Predictions of a model fitted to DFT (not first-principles results):

TiCo₆Ga₅ (space group No. 65) by ML-r2SCAN meta-GGA → estimated Eg 0.00 eV
Nb₇Bi₄S₂₂ (space group No. 176) by ML-r2SCAN+rVV10 → estimated Eg 0.00 eV
RbHf₃CIO₇ (space group No. 166) by ML-r2SCAN meta-GGA → estimated Eg 2.48 eV
Zr8Si15 (space group P21/m) by ML-r2SCAN meta-GGA → estimated Eg 0.00 eV